Surrogate-model predictions

{"formula": "Pmmn Cu3Ge(001)/Fddd RuAl2(101) interface", "xc": "surrogate r²SCAN+rVV10", "remark": "this method failed a lab check: work of separation", "work of separation per unit area [J/m2]": 3.03}
{"formula": "P2_13 PtAl(111)/Fm-3m Rb2PtCl6(111) interface", "xc": "surrogate r²SCAN+rVV10", "remark": "this method failed a lab check: work of separation", "work of separation per unit area [J/m2]": 0.86}